{"compound": "zirconium silicon telluride contact to single-layer tungsten disulfide", "method": "ML-r²SCAN+rVV10 with HSE06 band edges", "remark": "this method failed a lab check", "electron barrier [eV]": 1.14}